NiTa3N4 [Cmmm] / ML-r2SCAN / formation energy from the elements: -0.94 eV/atom
Ca2Mg32Zn2Ag6Bi3 [P-3m1] / ML-r2SCAN / Drude plasma frequency: 3.61 eV
amorphous Ge32In14Se54 / ML-r²SCAN+rVV10 (remark: a learned potential made the glass) / elastic modulus (E): 30.3 GPa
Ga2AgCo [P4/mmm] / ML-r2SCAN / estimated bandgap energy: 0.00 eV
GaAs0.6875P0.3125/InP on In0.5Ga0.5As(110) / ML-HSE06 with spin–orbit coupling (remark: this method failed a lab check) / conduction band lineup (InP measured from GaAs0.6875P0.3125): 0.18 eV
CaZrO3 (001) on a RbErO2 (0001) substrate / ML-r²SCAN+rVV10 (remark: this method failed a lab check) / work per unit area to separate the interface into two free surfaces: 0.20 J m-2
a-Mg19Ga15.3La12O41.4N12.4 / ML-r2SCAN (remark: a learned potential made the glass) / estimated band gap including tail states: 2.60 eV
Bi12TiO20 [I23] / ML-r²SCAN+U and HSE06 / low-frequency dielectric constant: 45.3
monolayer SnSe on Co(0001) / ML-r²SCAN+rVV10 / unrelaxed work of adhesion: 2.30 J m-2
Ca2Ta2O7 [C2/m] / ML-r2SCAN / effective mass of holes: 2.86 m_e
amorphous SiO2/HfO2 with an oxide layer of 75% Ta and 25% Zr / ML-r2SCAN (remark: a learned potential made the glass; this method failed a lab check; the HfO2 is largely crystalline) / threshold voltage shift: -0.155 V
Ru3Re on a HfO2 substrate / ML-r2SCAN (remark: a learned potential made the glass; this method failed a lab check) / eWF: 4.30 eV